A fitted model's guesses for possibly hypothetical materials (not calculations):

| Formula | Space group | Case | Method | Remark | Result |
|---|---|---|---|---|---|
| tristrontium tungstate | R-3, No. 148 | point defect Er_Sr, in the growth that favours it most | ML-r2SCAN with HSE06 band edges | further charges may be stable | formation energy with the Fermi level at midgap -0.7 eV |
| P2Se3 | P-1 | interstitial H, in the growth that favours it most | ML-r2SCAN+rVV10 with HSE06 band edges | further charges may be stable | formation energy with the Fermi level at midgap 1.4 eV |
| Tl2TeO3 | P21/c | N on Te's site, in the growth that favours it most | ML-r2SCAN+rVV10 with HSE06 band edges | further charges may be stable | formation energy with the Fermi level at midgap 3.6 eV |
| molybdenum sulfide selenide | P6_3mc, No. 186 | point defect As_Se, in the growth that favours it most | ML-r2SCAN+rVV10 with HSE06 band edges | further charges may be stable | formation energy with the Fermi level at midgap 0.3 eV |
| Sr2Zn2As3 | C2/m | Ge on As's site, in the growth that favours it most | ML-r2SCAN with HSE06 band edges | further charges may be stable | formation energy with the Fermi level at midgap 1.1 eV |
| CsSnSb | Pbam, No. 55 | point defect V_Cs, in the growth that favours it most | ML-r2SCAN+rVV10 with HSE06 band edges | further charges may be stable | formation energy with the Fermi level at midgap 0.5 eV |
| silicon carbide | F-43m, No. 216 | point defect H_i, in the growth that favours it most | ML-r2SCAN with HSE06 band edges | further charges may be stable | formation energy with the Fermi level at midgap 2.4 eV |
| ordered Cd0.5Zn0.5Te0.25Se0.75 | C2, No. 5 | point defect Al_Zn | an ML model of the study of a defect (r2SCAN+rVV10, against HSE06's band edges, with one trapped carrier's self-interaction removed) | further charges may be stable | defect formation energy for a midgap Fermi level, minimized over the allowed atomic chemical potentials -0.3 eV |
| zinc oxide | Fm-3m, No. 225 | point defect Si_i | an ML model of the study of a defect (r2SCAN, against HSE06's band edges) | further charges may be stable | defect formation energy for a midgap Fermi level, minimized over the allowed atomic chemical potentials 1.2 eV |
| ordered Mg0.25Zn0.75Se | I-42m, No. 121 | point defect Zn_Mg, in the growth that favours it most | ML-r2SCAN with HSE06 band edges | further charges may be stable | formation energy with the Fermi level at midgap -0.1 eV |
| Mg2Si11SnGeAs8 | P2_1, No. 4 | point defect O_As, in the growth that favours it most | ML-r2SCAN+rVV10 with HSE06 band edges | further charges may be stable | formation energy with the Fermi level at midgap 2.6 eV |
| Na3Ag3As2 | R-3m, No. 166 | point defect Na_i, in the growth that favours it most | ML-r2SCAN+rVV10 with HSE06 band edges | further charges may be stable | formation energy with the Fermi level at midgap 1.1 eV |
| Hf2ON2 | P1, No. 1 | point defect F_O, in the growth that favours it most | ML-r2SCAN with HSE06 band edges | further charges may be stable | formation energy with the Fermi level at midgap -0.2 eV |
| ordered Al0.5Ga0.5As | P-4m2, No. 115 | point defect Ti_Ga, in the growth that favours it most | ML-r2SCAN+rVV10 with HSE06 band edges | further charges may be stable | formation energy with the Fermi level at midgap 1.7 eV |
| SrSi7P10 | P1, No. 1 | point defect Ni_i, in the growth that favours it most | ML-r2SCAN with HSE06 band edges | further charges may be stable | formation energy with the Fermi level at midgap 1.1 eV |
| calcium titanate | Pnma, No. 62 | point defect Mn_Ti | an ML model of the study of a defect (r2SCAN, against HSE06's band edges) | further charges may be stable | defect formation energy for a midgap Fermi level, minimized over the allowed atomic chemical potentials -0.1 eV |